Approximate values: calculated results with some random noise added.

For LaOCl on PdS2 (remark: this method failed a lab check: barrier for holes), the approximate r2SCAN+rVV10 with HSE06 band edges VBO (PdS₂ relative to LaOCl) is 1.55 eV.
The approximate HSE06 data give the transition level ε(0/2-) measured down from the CBM for a pair made of an O self-interstitial and a S dopant on an O site in alpha-quartz SiO₂ (P3₂21) as about 2.69 eV.
The transition level ε(4+/3+) measured from the VBM for a pair made of a N dopant on an O site and a N dopant on an O site in m-ZrO₂, according to approximate HSE06, is about 1.45 eV.
According to approximate r²SCAN, the ideal work of separation with unrelaxed surfaces for crystalline MoZrC2 on amorphous HfO2 (remark: a learned potential made the glass) equals 1.24 J/m^2.
The approximate r2SCAN+rVV10 with HSE06 band edges data give the CBO (PtS₂ relative to Mo₀.₇₅W₀.₂₅Se₂) for a PtS₂/MoₓW₁₋ₓSe₂ (x = 0.75) heterobilayer as -0.31 eV.
Approximate HSE06 | Sr on Hf's site next to Y on Hf's site in HfZrO4 (Pc, an ordered alloy) | transition level ε(1-/3-) measured down from the CBM | 4.3 eV
The short answer is that the approximate r²SCAN segregation energy from bulk In₀.₅Al₀.₅P for an interfacial Sc impurity occupying the Al, Ga or In site in the In₀.₅Al₀.₅P-on-In₀.₅Ga₀.₅P(001) heterostructure (impurity sheet density 1.55×10¹⁴ cm⁻²) is about 0.01 eV.
Approximate r²SCAN predicts the relative energy E_rel on an interior Si lattice site (main interface site taken as zero) for the Si/Si₀.₇₅Ge₀.₂₅(001) heterostructure with Sb replacing an interfacial Ge or Si atom (impurity sheet density 1.66×10¹⁴ cm⁻²) (remark: the alloy is an ordered stand-in) to be about -0.07 eV.
Property: transition level ε(0/2-) measured from the VBM; system: a pair made of a Ti dopant on a Hf site and a Sr dopant on a Hf site in ZrHfO₄ (Pc, ordered mixed crystal) (remark: the host may rearrange around Sr_Hf–Ti_Hf(0)); approximate PBE0 value: about 1.92 eV.
The interface segregation energy E_seg with respect to bulk Si for interstitial O at the Si/Si₀.₇₅Ge₀.₂₅(001) interface (impurity sheet density 1.66×10¹⁴ cm⁻²) (remark: the alloy is an ordered stand-in; a nearly equal site gives another shift), according to approximate r²SCAN, is -0.09 eV.
Approximate HSE06 binding energy Eb (neutral defects, > 0 is attractive) for a pair made of a Se dopant on an As site and antisite Ga on the As sublattice in zincblende GaAs: 1.18 eV.
